Estimated by a model fitted to DFT

{"formula": "C (carbon)", "sg": "Fd-3m", "case": "C-vacancy-assisted migration of C-site Ba, diamond-cubic, q = +2", "xc": "ML-DFT-r2SCAN", "migration barrier [eV]": 9.19}
{"formula": "rutile germanium dioxide", "case": "Ta(Ge)-V(O)", "xc": "ML-estimated DFT-HSE06", "Eb (> 0 is attractive) for Ta(Ge)[+] + V(O)[0] → (Ta(Ge)-V(O))[+] [eV]": 0.08}
{"formula": "HfSiO₄ (hafnium silicate)", "sg": "I4₁/amd", "case": "substitutional Zn impurity at the Hf site complexed with a vanadium interstitial", "xc": "ML-DFT-HSE06", "remark": "shallow levels aren't counted", "(−/2−) thermodynamic transition level above the valence band edge [eV]": 5.99}
{"formula": "cubic boron arsenide", "case": "W(B)-Zr(B)", "xc": "surrogate DFT-HSE06", "remark": "shallow levels aren't counted", "(3+/2+) thermodynamic transition level above the valence band edge [eV]": 0.24}
{"formula": "zinc-blende GaAs", "sg": "F-43m", "case": "Hf on Ga's site next to S on As's site", "xc": "ML-DFT-HSE06", "Eb (> 0 is attractive) for Hf(Ga)[+] + S(As)[+] + 2 e⁻ → (Hf(Ga)-S(As))[0] [eV]": 0.3}
{"formula": "TiO2", "sg": "P42/mnm", "case": "F migration by the interstitial mechanism, rutile, charge +1", "xc": "surrogate DFT-r2SCAN", "migration barrier [eV]": 1.53}
{"formula": "2H-aluminum nitride", "case": "Ti(Al)-Liᵢ", "xc": "ML-estimated DFT-HSE06", "Eb (> 0 is attractive) for Fermi energy at mid-gap [eV]": -0.47}
{"formula": "SnO (tin monoxide)", "sg": "P4/nmm", "case": "diffusion of interstitial Mo, tetragonal, q = +1", "xc": "surrogate DFT-HSE06", "migration barrier [eV]": 0.96}
{"formula": "monoclinic zirconia", "case": "Li(Zr)-Zrᵢ", "xc": "ML-predicted DFT-HSE06", "remark": "shallow levels aren't counted", "(0/−) thermodynamic transition level below the conduction band edge [eV]": 1.05}
{"formula": "2H-tungsten diselenide", "case": "Al(W)-Ga(W)", "xc": "ML-DFT-HSE06", "Eb (> 0 is attractive) for Al(W)[−] + Ga(W)[−] → (Al(W)-Ga(W))[2−] [eV]": 0.18}
{"formula": "sinoite (disilicon dinitride oxide)", "case": "Mg(Si)-V(Si)", "xc": "ML-DFT-HSE06", "Eb (> 0 is attractive) for Mg(Si)[2−] + V(Si)[4−] → (Mg(Si)-V(Si))[6−] [eV]": -2.7}
{"formula": "zincite (zinc oxide)", "case": "Cu(Zn)-La(Zn)", "xc": "ML-DFT-HSE06", "Eb (> 0 is attractive) for Fermi energy at the valence band edge [eV]": -0.03}
{"formula": "zinc-blende gallium antimonide", "case": "Ni(Ga)-V(Ga)", "xc": "estimated DFT-HSE06", "Eb (> 0 is attractive) for Ni(Ga)[−] + V(Ga)[−] + h⁺ → (Ni(Ga)-V(Ga))[−] [eV]": 0.21}
{"formula": "beta-silicon nitride", "case": "Beᵢ-Naᵢ", "xc": "estimated DFT-HSE06", "remark": "shallow levels aren't counted", "(+/−) thermodynamic transition level above the valence band edge [eV]": 4.45}
{"formula": "bixbyite indium oxide", "sg": "Ia-3", "case": "Ga(O)-Fᵢ", "xc": "surrogate DFT-HSE06", "Eb (> 0 is attractive) for neutral defects [eV]": 2.36}
{"formula": "HfZrO₄ (HZO)", "sg": "Pc", "case": "diffusion of interstitial Re, ordered ferroelectric, q = 0", "xc": "estimated DFT-r2SCAN", "migration barrier [eV]": 1.89}